Approximate values: calculated results with some random noise added.

With approximate HSE06, the pairing energy (> 0 is attractive) for neutral pair from neutral constituents for Ga on Al's site next to Si on Al's site in α-Al2O3 (R-3c) is 0.31 eV.
What does approximate HSE06 give for the pairing energy (> 0 is attractive) for neutral pair from neutral constituents of Li on Al's site next to Zn on Al's site in wurtzite AlN (P63mc)? about 0.5 eV.
This section concerns the Zn$_\text{Ga}$–B$_\text{Ga}$ center in alpha-gallium nitride, whose pairing energy (> 0 is attractive) for neutral pair from neutral constituents in approximate HSE06 is 0.38 eV.
Our approximate HSE06 estimate of the pairing energy (> 0 is attractive) for neutral pair from neutral constituents for the H$_\text{i}$–Ga$_\text{Hf}$ center in ordered Hf$_{0.5}$Zr$_{0.5}$O$_2$ (Pc, No. 7, ordered alloy) is 5.20 eV.
Modelling the N$_\text{O}$–N$_\text{O}$ center in beta-gallium oxide (C2/m, No. 12) with approximate HSE06, one finds that the pairing energy (> 0 is attractive) for neutral pair from neutral constituents is 1.63 eV.
[approximate HSE06] The pairing energy (> 0 is attractive) for neutral pair from neutral constituents for Al on Y's site next to F on O's site in cubic Y2O3 (Ia-3) is about 0.64 eV.
Within the approximate HSE06 approximation, the pairing energy (> 0 is attractive) for neutral pair from neutral constituents for the Ta$_\text{Hf}$–Al$_\text{Hf}$ center in baddeleyite-type hafnium oxide takes the value 4.47 eV.
Turning to the H$_\text{i}$–V$_\text{As}$ center in zinc-blende boron arsenide (remark: v_As–H_i(0) can rearrange into a lower defect; v_As–H_i can rearrange into a lower defect; v_As(0) can rearrange into a lower defect), the approximate HSE06 pairing energy (> 0 is attractive) for neutral pair from neutral constituents amounts to about 3.63 eV.
